# Learned estimates of DFT results for known or invented materials

Crystal	Symmetry	Functional	Shear modulus G [GPa]
cubic Mg<sub>23</sub>Y<sub>6</sub>H	Fm-3m	ML-r2SCAN	23.9
tetragonal Pt<sub>2</sub>WV	P4/mmm	ML-r2SCAN	157
orthorhombic WSrBa<sub>2</sub>N<sub>4</sub>	Pmn2<sub>1</sub>	ML-r2SCAN	15.6
tetragonal Co<sub>4</sub>VTi<sub>3</sub>	P4/mmm	ML-r2SCAN	90
orthorhombic Ga<sub>5</sub>Au<sub>5</sub>Pr<sub>2</sub>	Pmmm	ML-r2SCAN+rVV10	43.9
hexagonal Sr<sub>3</sub>AsTe<sub>3</sub>	P6<sub>3</sub>/m	ML-r2SCAN+rVV10	14.3
orthorhombic SnTiZr<sub>3</sub>Ge<sub>3</sub>O<sub>16</sub>	Cmcm	ML-r2SCAN	106
monoclinic Y<sub>3</sub>Zn<sub>2</sub>MgBa<sub>2</sub>	Cm	ML-r2SCAN	16.0
Lu2ZrAl	P4/mmm	ML-r2SCAN	44.1
tetragonal ZnRh<sub>2</sub>Ba<sub>3</sub>	P4/mmm	ML-r2SCAN	13.1
monoclinic MoZn<sub>4</sub>N<sub>4</sub>	P2<sub>1</sub>	ML-r2SCAN	59
monoclinic Ti<sub>2</sub>ON<sub>2</sub>	Cc	ML-r2SCAN	106